{"compound": "TiPdPtGa", "space_group": "I-4m2", "method": "ML-DFT (r2SCAN)", "longitudinal sound speed [km/s]": 4.8}
{"compound": "Ir2CrTi", "space_group": "I4/mmm", "method": "ML-DFT (r2SCAN)", "longitudinal sound speed [km/s]": 5.3}
{"compound": "AgLi2Sb", "space_group": "F-43m", "method": "ML-DFT (r2SCAN)", "longitudinal sound speed [km/s]": 3.9}
{"compound": "Ir4CsSi4", "space_group": "Cmmm", "method": "ML-DFT (r2SCAN)", "longitudinal sound speed [km/s]": 3.9}
{"compound": "Au2Hg2Mg9Dy2Ca8", "space_group": "Imm2", "method": "ML-DFT (r2SCAN)", "longitudinal sound speed [km/s]": 3.7}
{"compound": "Y2RuPt3Si4", "space_group": "P-4m2", "method": "ML-DFT (r2SCAN)", "longitudinal sound speed [km/s]": 5.3}
{"compound": "AuCuHf", "space_group": "I4mm", "method": "ML-DFT (r2SCAN)", "longitudinal sound speed [km/s]": 3.9}
{"compound": "Cu2SrSeS", "space_group": "Cmcm", "method": "ML-DFT (r2SCAN)", "longitudinal sound speed [km/s]": 4.5}
{"compound": "ordered CrHf0.875Zr0.125F6", "space_group": "I4/mmm", "method": "ML-r²SCAN+U", "longitudinal sound speed [km/s]": 4.9}
{"compound": "Mo4Ni2MnO12", "space_group": "R-3", "method": "ML-r²SCAN+U", "longitudinal sound speed [km/s]": 6.4}
{"compound": "YLa2MgAg4", "space_group": "R-3m", "method": "ML-DFT (r2SCAN)", "longitudinal sound speed [km/s]": 3.4}
{"compound": "Ti4TcCo", "space_group": "P4/mmm", "method": "ML-DFT (r2SCAN)", "longitudinal sound speed [km/s]": 6.0}
{"compound": "Ba3TaN3Br2", "space_group": "P63cm", "method": "ML-DFT (r2SCAN)", "longitudinal sound speed [km/s]": 3.7}
{"compound": "Pd3Sn5InMgCa", "space_group": "Pm-3m", "method": "ML-DFT (r2SCAN)", "longitudinal sound speed [km/s]": 3.6}
{"compound": "CaMn6N4", "space_group": "P-6m2", "method": "ML-DFT (r2SCAN)", "longitudinal sound speed [km/s]": 6.3}
{"compound": "Ti3WB4", "space_group": "Pm", "method": "ML-DFT (r2SCAN)", "longitudinal sound speed [km/s]": 8.5}
{"compound": "Al8V3", "space_group": "C2/m", "method": "ML-DFT (r2SCAN)", "longitudinal sound speed [km/s]": 8.2}
{"compound": "La2ZrO5", "space_group": "Pnma", "method": "ML-DFT (r2SCAN)", "longitudinal sound speed [km/s]": 6.1}
{"compound": "Al4Tm2Y", "space_group": "Immm", "method": "ML-DFT (r2SCAN)", "longitudinal sound speed [km/s]": 5.1}
{"compound": "RuAu6Ca2", "space_group": "R3", "method": "ML-DFT (r2SCAN)", "longitudinal sound speed [km/s]": 3.2}
{"compound": "Sc4PtAl3", "space_group": "Pmm2", "method": "ML-DFT (r2SCAN)", "longitudinal sound speed [km/s]": 5.5}
{"compound": "Ir5Al", "space_group": "Cmmm", "method": "ML-DFT (r2SCAN)", "longitudinal sound speed [km/s]": 5.3}
{"compound": "Ca2Nb2S7", "space_group": "P21", "method": "ML-DFT (r2SCAN)", "longitudinal sound speed [km/s]": 4.5}
{"compound": "AgNd3GeSe7", "space_group": "P21", "method": "ML-r²SCAN+rVV10", "longitudinal sound speed [km/s]": 3.9}
{"compound": "Pd3Sn3ZnZr2Mg2", "space_group": "Amm2", "method": "ML-DFT (r2SCAN)", "longitudinal sound speed [km/s]": 4.6}
{"compound": "PdIrNi6", "space_group": "P4/mmm", "method": "ML-DFT (r2SCAN)", "longitudinal sound speed [km/s]": 5.5}
{"compound": "Ga2RhY2", "space_group": "C2/m", "method": "ML-DFT (r2SCAN)", "longitudinal sound speed [km/s]": 4.6}
{"compound": "V15Zn4Sb2Pt3", "space_group": "Pmma", "method": "ML-DFT (r2SCAN)", "longitudinal sound speed [km/s]": 5.3}
{"compound": "ZnHf5Ca6", "space_group": "Cmmm", "method": "ML-DFT (r2SCAN)", "longitudinal sound speed [km/s]": 3.5}
{"compound": "BiScSr2P", "space_group": "P4/mmm", "method": "ML-r²SCAN+rVV10", "longitudinal sound speed [km/s]": 4.1}
{"compound": "La9MgGa9Si6C", "space_group": "I-4", "method": "ML-DFT (r2SCAN)", "longitudinal sound speed [km/s]": 4.7}
{"compound": "Sr4Ge5Te2Se7", "space_group": "P3112", "method": "ML-r²SCAN+rVV10", "longitudinal sound speed [km/s]": 3.6}